Machine-learning estimates, not calculations

crystalline InGaZnO4, with Ga and Zn ordered in rows, La_In substitutional defect with P occupying one Zn site as its nearest neighbour by ML-HSE06 (remark: shallow levels aren't counted) => transition level above valence band (+3/+1) 2.3 eV
monoclinic HfO2, K_Hf-Ti_Hf complex by ML-predicted HSE06 => binding energy (Fermi level at mid-gap) 0.77 eV